Machine-learning estimates, not calculations

Formula  Symmetry  Case  Functional  Remark  Result
4H-carborundum  No. 186  iron-oxygen pair (Fe_{Si}–O_{C})  surrogate HSE06  shallow levels aren't counted  (+/0) defect level below the bottom of the conduction band 1.46 eV
o-hafnium dioxide  No. 29  aluminum-bromine pair (Al_{Hf}–Br_{O})  ML-predicted HSE06  shallow levels aren't counted  (3+/2+) defect level above the top of the valence band 0.56 eV
rutile TiO2  P42/mnm  N on O's site next to interstitial Ni  ML-predicted HSE06  -  pair binding energy (N_{O}^- + Ni_{i}^2+ → (N_{O}–Ni_{i})^+, positive = bound) 0.43 eV
beta-trisilicon tetranitride  -  silicon-yttrium pair (Si_{N}–Y_{Si})  surrogate HSE06  -  pair binding energy (p-type limit, E_F = E_v, positive = bound) 5.28 eV
elemental silicon  -  substitutional titanium dopant adjacent to vanadium in an interstitial position  ML-HSE06  shallow levels aren't counted  (+/0) defect level above the top of the valence band 1 eV
rutile stannic oxide  No. 136  gallium-sodium pair (Ga_{Sn}–Na_{i})  ML-HSE06  -  pair binding energy (neutral defects, positive = bound) 2.87 eV
wurtzite GaN  P63mc  B on Ga's site next to B on Ga's site  surrogate HSE06  -  pair binding energy (B_{Ga}^0 + B_{Ga}^+ → (B_{Ga}–B_{Ga})^+, positive = bound) 0.51 eV
alpha-aluminium oxide  No. 167  chlorine-phosphorus pair (Cl_{O}–P_{Al})  ML-HSE06  -  pair binding energy (Cl_{O}^+ + P_{Al}^4- → (Cl_{O}–P_{Al})^3-, positive = bound) 3.1 eV
zinc(II) oxide  -  gallium replacing zinc adjacent to vanadium in an interstitial position  ML-HSE06  shallow levels aren't counted  (4+/3+) defect level above the top of the valence band 0.8 eV
rhombohedral perovskite lanthanum aluminum oxide  -  phosphorus-vacancy pair (P_{O}–V_{O})  estimated HSE06  shallow levels aren't counted  (3+/+) defect level above the top of the valence band 2.08 eV
alpha-quartz silicon dioxide  No. 154  fluorine-potassium pair (F_{O}–K_{i})  ML-HSE06  -  pair binding energy (F_{O}^- + K_{i}^+ → (F_{O}–K_{i})^0, positive = bound) 1.78 eV
α-SnO  P4/nmm  C on Sn's site next to interstitial F  ML-HSE06  -  pair binding energy (E_F = E_v + E_g/2, positive = bound) 1.01 eV
indium gallium zinc oxide  No. 10  iodine-magnesium pair (I_{O}–Mg_{Ga}), an ordered alloy  estimated HSE06  -  pair binding energy (I_{O}^2+ + Mg_{Ga}^0 → (I_{O}–Mg_{Ga})^2+, positive = bound) 1.58 eV
boron nitride  No. 216  bromine-magnesium pair (Br_{N}–Mg_{B})  surrogate HSE06  shallow levels aren't counted  (+/-) defect level above the top of the valence band 5.34 eV
molybdenite (molybdenum(IV) sulfide)  No. 194  carbon-niobium pair (C_{Mo}–Nb_{Mo})  ML-HSE06  -  pair binding energy (E_F = E_v + E_g/2, positive = bound) -0.17 eV
gallium(III) arsenide  -  arsenic-molybdenum pair (As_{Ga}–Mo_{Ga})  surrogate HSE06  shallow levels aren't counted  (+/0) defect level above the top of the valence band 0.88 eV
wurtzite AlN  P63mc  Be on Al's site next to Sn on Al's site  ML-HSE06  -  pair binding energy (Be_{Al}^0 + Sn_{Al}^+ → (Be_{Al}–Sn_{Al})^+, positive = bound) 0.14 eV
monoclinic zirconium oxide  No. 14  carbon-oxygen pair (C_{Zr}–O_{i})  ML-HSE06  -  pair binding energy (C_{Zr}^0 + O_{i}^2+ → (C_{Zr}–O_{i})^2+, positive = bound) 1.28 eV
C-type scandium(III) oxide  -  gallium-lanthanum pair (Ga_{Sc}–La_{Sc})  ML-estimated HSE06  -  pair binding energy (Ga_{Sc}^0 + La_{Sc}^+ → (Ga_{Sc}–La_{Sc})^+, positive = bound) 0.57 eV
ordered ferroelectric Hf0.5Zr0.5O2  -  interstitial tellurium diffusion, q = -2  ML-predicted r2SCAN  -  migration barrier 1.25 eV
indium(III) phosphide  -  vacancy-assisted diffusion of substitutional cadmium on indium sites, q = -4  estimated r2SCAN  -  migration barrier 1.78 eV
bixbyite indium sesquioxide  No. 206  calcium-rhenium pair (Ca_{In}–Re_{In})  ML-estimated HSE06  -  pair binding energy (Ca_{In}^- + Re_{In}^4+ → (Ca_{In}–Re_{In})^3+, positive = bound) 1.66 eV
germanium  -  chlorine-hydrogen pair (Cl_{Ge}–H_{i})  ML-estimated HSE06  -  pair binding energy (E_F = E_v + E_g/2, positive = bound) 1.84 eV
hexagonal lanthanum(III) oxide  -  fluorine-chlorine pair (F_{O}–Cl_{i})  ML-HSE06  -  pair binding energy (F_{O}^+ + Cl_{i}^+ → (F_{O}–Cl_{i})^2+, positive = bound) 0.02 eV